Estimates, from a fitted model

# ML-estimated lattice thermal conductivity [W/(m K)]; ML-estimated Young's modulus [GPa]
Fe3Si0.4P0.6, 5.8, 206
SnBi<sub>3</sub>BTe<sub>7</sub>, 0.462, 42.6
CdSiSb<sub>2</sub>, 4.26, 64
In4FeTm, 2.76, 99
GdRuSn (space group F-43m), 3.61, 124
AuSi<sub>2</sub> (space group P2<sub>1</sub>/c), 7.1, 130
K6Ba3Zn6Sb8, 0.92, 41.3
BaZn<sub>4</sub>Si<sub>2</sub>As<sub>6</sub>, 2.18, 87
Ce<sub>0.6675</sub>La<sub>0.2225</sub>Fe<sub>4</sub>Sb<sub>12.02</sub>, 1.42, 139
CuInPd<sub>2</sub>, 3.71, 155
Ba<sub>2</sub>AlSbTe<sub>5</sub>, 0.52, 40.3
FeBi2Se (space group Im-3), 1.45, 47.9
Co<sub>0.72</sub>Mn<sub>0.3</sub>Fe<sub>3</sub>S<sub>6</sub>, 7.5, 89
K<sub>3</sub>VS<sub>3.92</sub>Se<sub>0.08</sub>, 0.75, 20.0
EuZn<sub>4</sub>Se<sub>5</sub>, 2.79, 65
Cu0.004Ag0.006Bi2TeSe2, 0.79, 51